ML-r2SCAN predicts that Hf2TiSi3(10-14) [R-3m] has a work function of 4.16 eV.
ML-r2SCAN gives Y and Zr on each other's sites in Zr3Y4C6 [R-3m] (charge: 0) an energy to exchange two nearby atoms of 0.47 eV.
ML-r²SCAN+rVV10 gives Al3Ga3Sn3Te5S5 [P-1] an electron effective mass of 0.43 electron masses.
ML-r²SCAN+rVV10 with HSE06 band edges gives a cubic TiPtGe (110)/orthorhombic CaPtO3 (010) stack a valence offset (film less substrate) of 1.70 eV.